Machine-learning estimates, not calculations

| Compound | Space group | Case | Method | Result |
|---|---|---|---|---|
| cubic Sc2O3 | - | (Cl_i + Ga_O) complex | ML-predicted HSE06 | binding energy (positive if they attract) (Ga_O(+5) + Cl_i(+1) → Ga_O–Cl_i(+6)) -0.52 eV |
| β-Si3N4 | #176 | (Sn_Si + Mg_Si) complex | surrogate HSE06 | binding energy (positive if they attract) (Mg_Si(-1) + Sn_Si(0) → Mg_Si–Sn_Si(-1)) 0.04 eV |
| bixbyite In2O3 | - | (Mn_i + Nb_In) complex | ML-estimated HSE06 | binding energy (positive if they attract) (Nb_In(+2) + Mn_i(0) → Nb_In–Mn_i(+2)) 0.15 eV |
| zinc-blende GaSb | - | (Cu_i + Hf_Ga) complex | ML-estimated HSE06 | binding energy (positive if they attract) (Fermi level at mid-gap) -0.13 eV |
| diamond-cubic Ge | #227 | (F_i + Sn_Ge) complex | surrogate HSE06 | binding energy (positive if they attract) (Fermi level at the valence band's top) -0.02 eV |
| rutile GeO2 | - | (Sr_Ge + N_O) complex | ML-HSE06 | binding energy (positive if they attract) (N_O(0) + Sr_Ge(0) → N_O–Sr_Ge(0)) 0.91 eV |
| 2H-WSe2 | #194 | (Li_i + Mo_W) complex | ML-estimated HSE06 | binding energy (positive if they attract) (between neutral defects) -0.12 eV |
| β-Ga2O3 | C2/m | Li on Ga's site next to interstitial F | ML-predicted HSE06 | binding energy (positive if they attract) (Li_Ga(+1) + F_i(0) → Li_Ga–F_i(+1)) 1.57 eV |
| zinc-blende ZnSe | F-43m | B on Zn's site next to Si on Zn's site | ML-HSE06 | binding energy (positive if they attract) (Fermi level at the valence band's top) -0.45 eV |
| low quartz (SiO2) | - | (Sn_Si + Sn_Si) complex | ML-predicted HSE06 | binding energy (positive if they attract) (Fermi level at mid-gap) -0.15 eV |
| hexagonal La2O3 | #164 | (Si_La + N_O) complex | ML-HSE06 | binding energy (positive if they attract) (N_O(-1) + Si_La(-1) → N_O–Si_La(-2)) 0.38 eV |
| alpha-Al2O3 | - | (Mg_Al + Be_Al) complex | estimated HSE06 | binding energy (positive if they attract) (Be_Al(-1) + Mg_Al(-1) → Be_Al–Mg_Al(-2)) -0.45 eV |
| cubic InP | #216 | (Sn_In + Ga_In) complex | surrogate HSE06 | binding energy (positive if they attract) (Fermi level at mid-gap) 0 eV |
| indium gallium zinc oxide (InGaZnO4) | #10 | (Re_Zn + Na_Ga) complex, ordered alloy structure | ML-estimated HSE06 | binding energy (positive if they attract) (Na_Ga(-1) + Re_Zn(+4) → Na_Ga–Re_Zn(+3)) 1.7 eV |
| wurtzite ZnO | P63mc | interstitial Li next to interstitial Na | ML-estimated HSE06 | binding energy (positive if they attract) (Li_i(+1) + Na_i(+1) → Li_i–Na_i(+2)) -0.35 eV |
| zinc-blende Si0.5Ge0.5 | #216 | (N_Si + C_Si) complex, ordered alloy structure | ML-HSE06 | binding energy (positive if they attract) (Fermi level at mid-gap) 0.17 eV |